1. Au1 Ge4 Sc1 (space group No. 160): ML-r²SCAN imaginary part of the interband dielectric function at 3 eV 18.6
2. Al1 Mn2 Pd15 Sn9 V5 (space group No. 115): ML-r²SCAN imaginary part of the interband dielectric function at 3 eV 12.4